Properties predicted by machine learning for known or invented materials (not first-principles results)

crystal; functional; remark; work of separation per unit area [J m-2]
Fm-3m NaBr(100) on Fd-3m Si(100), fit 2; ML-r2SCAN+rVV10; this method failed a lab check; 0.33